Machine-learning estimates, not calculations

| crystal | theory | remark | result |
|---|---|---|---|
| cubic Yb(111) on an orthorhombic InOF(100) substrate | estimated r2SCAN+rVV10 | this method failed a lab check: work of separation | ideal work of separation (W_sep) 3.13 J/m^2 |
| hexagonal Tb(0001) on a hexagonal Sm(0001) substrate | estimated r2SCAN+rVV10 | - | ideal work of separation (W_sep) 2.56 J/m^2 |
| Cmcm TaB(010) on P3121 IrGe4(10-11) | estimated r2SCAN+rVV10 | - | ideal work of separation (W_sep) 3.94 J/m^2 |
| Ga(010)/Sc-terminated aluminium diboride-type ScB₂(112̄1) interface | estimated r2SCAN+rVV10 | this method has passed no lab check, and failed one on pairs that react | separation work 2.48 J/m^2 |
| P42/mnm GeO2(100) on I4/mcm RbN3(001) | estimated r2SCAN+rVV10 | - | ideal work of separation (W_sep) 0.47 J/m^2 |
| TiSi₂(010) (Cmcm) on a cubic Cu₃NbSe₄(100) substrate | estimated r2SCAN+rVV10 | this method failed a lab check: work of separation | ideal work of separation (W_sep) 1.48 J/m^2 |
| cubic SrTiO₃(100) on a tetragonal LaCuOS(001) substrate | estimated r2SCAN+rVV10 | - | ideal work of separation (W_sep) 1.64 J/m^2 |
| cubic Co₂MnSi(111) on a L21 Co₂MnAl(100) substrate | estimated r2SCAN+rVV10 | - | ideal work of separation (W_sep) 4.65 J/m^2 |
| Im-3m V(100) on Pnma PtGe(011) | estimated r2SCAN+rVV10 | - | ideal work of separation (W_sep) 3.39 J/m^2 |
| hexagonal C(0001) on a monoclinic TiS₃(001) substrate | estimated r2SCAN+rVV10 | this method failed a lab check: work of separation | ideal work of separation (W_sep) 0.33 J/m^2 |
| orthorhombic RuGa₂(111) on an orthorhombic Li₂PdO₂(001) substrate | estimated r2SCAN+rVV10 | - | ideal work of separation (W_sep) 1.25 J/m^2 |
| cubic ZrRu(100) on a fcc Cu(111) substrate | estimated r2SCAN+rVV10 | - | ideal work of separation (W_sep) 3.51 J/m^2 |
| cubic LaPd₃(110) on a hexagonal BaAg₅(0001) substrate | estimated r2SCAN+rVV10 | - | ideal work of separation (W_sep) 2.52 J/m^2 |
| Pm-3n Nb3Au(100) on P21/m HfTe3(001) | estimated r2SCAN+rVV10 | - | ideal work of separation (W_sep) 2.17 J/m^2 |
| orthorhombic BaPdS₂(110) on an orthorhombic SrH₂(001) substrate | estimated r2SCAN+rVV10 | - | ideal work of separation (W_sep) 0.88 J/m^2 |
| tetragonal VNi₃(001) on a tetragonal NbP(001) substrate | estimated r2SCAN+rVV10 | - | ideal work of separation (W_sep) 5.15 J/m^2 |
| rhombohedral Ti₈C₅(011̄2) on a hexagonal WC(101̄0) substrate | estimated r2SCAN+rVV10 | - | ideal work of separation (W_sep) 4.22 J/m^2 |
| Fd-3m LiGa(111) on P4/mmm TiAlN2(001) [rock salt (100)] | estimated r2SCAN+rVV10 | - | ideal work of separation (W_sep) 1.4 J/m^2 |
| cubic TmAu(111) on a cubic LiCl(100) substrate | estimated r2SCAN+rVV10 | this method failed a lab check: work of separation | ideal work of separation (W_sep) 0.59 J/m^2 |
| orthorhombic Pd₂B(010) on a rhombohedral Bi(011̄5) substrate | estimated r2SCAN+rVV10 | - | ideal work of separation (W_sep) 1.4 J/m^2 |
| tetragonal Pt₃Ge(112) on a hexagonal Hf₅Al₃N(101̄0) substrate | estimated r2SCAN+rVV10 | - | ideal work of separation (W_sep) 4.75 J/m^2 |
| orthorhombic NiGe(001) on a pyrochlore Bi₂Ru₂O₇(100) substrate | estimated r2SCAN+rVV10 | - | ideal work of separation (W_sep) 2.35 J/m^2 |
| hexagonal LaGa₂(101̄2) on a fcc Au(100) substrate | estimated r2SCAN+rVV10 | - | ideal work of separation (W_sep) 2.66 J/m^2 |
| Pnma Ir3Si4(100) on Fm-3m Ag(110) | estimated r2SCAN+rVV10 | - | ideal work of separation (W_sep) 2.05 J/m^2 |